In₂MgLa₄ (10-14) (R-3m) by ML-r2SCAN -> average surface stress (fxx + fyy)/2 (positive in tension) 0.74 N/m